Neural-network predictions for real and hypothetical materials

ML-r²SCAN+rVV10 with HSE06 band edges run on Pbam PbZrO3(001) on Fm-3m Rb2Te(110), fit 2 finished: valence band step from Rb2Te to PbZrO3 = -1.45 eV
ML-r²SCAN+rVV10 with HSE06 band edges run on Fm-3m NaBr(100) on Fm-3m BaO(100) finished: valence band step from BaO to NaBr = -1.51 eV
ML-r²SCAN+rVV10 with HSE06 band edges run on rhombohedral TlBiTe2(0001) on a trigonal HfSe2(0001) substrate finished: valence band step from HfSe2 to TlBiTe2 = 0.87 eV
ML-r²SCAN+rVV10 with HSE06 band edges run on P42/mnm MgF2(101) on P3221 SiO2(01-11) finished: valence band step from SiO2 to MgF2 = -1.41 eV
ML-r²SCAN+rVV10 with HSE06 band edges run on trigonal ZrS2(0001) on an orthorhombic La2TiO5(001) substrate, lattice match 2 finished: valence band step from La2TiO5 to ZrS2 = -0.36 eV
ML-r²SCAN+rVV10 with HSE06 band edges run on C2/m Zn2V2O7(110) on F-43m GaAs(100) finished: valence band step from GaAs to Zn2V2O7 = -3.11 eV
ML-r²SCAN+rVV10 with HSE06 band edges run on cubic SrF2(111) on a cubic Si(100) substrate finished: valence band step from Si to SrF2 = -5.86 eV
ML-r²SCAN+rVV10 with HSE06 band edges run on tetragonal CuBSe2(101) on a tetragonal MgH2(110) substrate finished: valence band step from MgH2 to CuBSe2 = 2.57 eV
ML-r²SCAN+rVV10 with HSE06 band edges run on orthorhombic As2O5(100) on a γ-AgI(100) substrate finished: valence band step from AgI to As2O5 = -3.08 eV
ML-r²SCAN+rVV10 with HSE06 band edges run on tetragonal BaZrN2(001) on a cubic GaP(100) substrate, lattice match 2 finished: valence band step from GaP to BaZrN2 = -0.40 eV
ML-r²SCAN+rVV10 with HSE06 band edges run on rhombohedral BaTiF6(11-20) on a cubic BaSnO3(100) substrate finished: valence band step from BaSnO3 to BaTiF6 = -3.56 eV
ML-r²SCAN+rVV10 with HSE06 band edges run on I4/mmm Ba3In2O6(001) on P63/mmc WS2(0001) finished: valence band step from WS2 to Ba3In2O6 = -0.02 eV
ML-r²SCAN+rVV10 with HSE06 band edges run on rhombohedral MgPdF6(21-3-2) on a tetragonal MgF2(110) substrate finished: valence band step from MgF2 to MgPdF6 = -0.02 eV
ML-r²SCAN+rVV10 with HSE06 band edges run on trigonal La2O3(0001) on a tetragonal CuInSe2(110) substrate, lattice match 2 finished: valence band step from CuInSe2 to La2O3 = -1.96 eV
ML-r²SCAN+rVV10 with HSE06 band edges run on hexagonal WSe2(0001) on a trigonal La2O3(0001) substrate, lattice match 4 finished: valence band step from La2O3 to WSe2 = 1.29 eV
ML-r²SCAN+rVV10 with HSE06 band edges run on Pna21 CdP2(100) on R-3m Ge4As2Te7(0001) finished: valence band step from Ge4As2Te7 to CdP2 = -0.43 eV
ML-r²SCAN+rVV10 with HSE06 band edges run on Fm-3m HfO2(110) on I-42m Zr3GeO8(001) finished: valence band step from Zr3GeO8 to HfO2 = 0.74 eV
ML-r²SCAN+rVV10 with HSE06 band edges run on I-42d AgAlS2(101) on F-43m InP(100) finished: valence band step from InP to AgAlS2 = -0.80 eV
ML-r²SCAN+rVV10 with HSE06 band edges run on I4/mmm SnF4(001) on I-42m Cu2ZnSiTe4(001) finished: valence band step from Cu2ZnSiTe4 to SnF4 = -5.34 eV
ML-r²SCAN+rVV10 with HSE06 band edges run on Fm-3m Ar(110) on I-42m Cu2HgSiTe4(110) finished: valence band step from Cu2HgSiTe4 to Ar = -5.95 eV
ML-r²SCAN+rVV10 with HSE06 band edges run on cubic ZnS(110) on an enargite-type Cu3PSe4(110) substrate finished: valence band step from Cu3PSe4 to ZnS = -1.32 eV
ML-r²SCAN+rVV10 with HSE06 band edges run on tetragonal InGaP2(100) [zincblende (110)] on a trigonal SiO2(01-11) substrate finished: valence band step from SiO2 to InGaP2 = 3.37 eV
ML-r²SCAN+rVV10 with HSE06 band edges run on tetragonal Ba2OTe(001) on a tetragonal CuBSe2(110) substrate finished: valence band step from CuBSe2 to Ba2OTe = 0.72 eV
ML-r²SCAN+rVV10 with HSE06 band edges run on cubic SrCl2(110) on a tetragonal CuAlSe2(101) substrate finished: valence band step from CuAlSe2 to SrCl2 = -3.14 eV